Predictions of a model fitted to DFT for known or invented materials.

| Crystal | Space group | Case | Method | Remark | Result |
|---|---|---|---|---|---|
| Mg15Be15Te8Se22 | Fddd | magnesium diffusion via vacancies, ion charge: 1, path: the easiest | ML-HSE06 on a learned potential's paths | - | activation barrier for hopping 0.94 eV |
| F-terminated diamond (111)/Ni5Ga3 interface | - | - | ML-r2SCAN meta-GGA | - | interfacial energy -4.03 J/m2 |
| amorphous Se0.7As0.12In0.11S0.07 | - | - | ML-r2SCAN+rVV10 | a learned potential made the glass | per-atom formation energy -0.11 eV atom⁻¹ |
| Cs4Li2WNiAs4 | I222 | - | ML-r2SCAN+rVV10 | - | shear modulus G 12.8 GPa |
| Sc3Mn4Hg(01-15) surface | R-3m | - | ML-r2SCAN meta-GGA | - | work function φ 3.46 eV |
| YSc2Se | P31m | neutral selenium vacancy defect (Vac_Se), selenium-rich environment | ML-r2SCAN meta-GGA | - | formation energy 4.54 eV |
| Na2Mg6Cu | P-3m1 | - | ML-r2SCAN meta-GGA | - | bulk elastic modulus 29.8 GPa |
| Ta13Zn2(101) surface | P42/mnm | - | ML-r2SCAN meta-GGA | - | surface energy γ 2.59 J/m2 |
| Pd (001)/Sr-ended cubic perovskite-type SrVO3 (001) | - | - | ML-r2SCAN+rVV10 | this method failed a lab check | work of separation (WoS) 1.43 J/m2 |
| Pt3Co4Ga(01-18) surface | R-3m | - | ML-r2SCAN meta-GGA | - | surface energy γ 1.67 J/m2 |
| BiFe3O6 | C2/c | - | ML-r2SCAN+U | without LO-TO splitting | ω_max(Γ) 721 cm-1 |
| Sc3AgBiAsS5 | Ama2 | (100) surface, from the bulk band edges | ML-r2SCAN+rVV10 | - | E_vac − E_VBM 4.74 eV |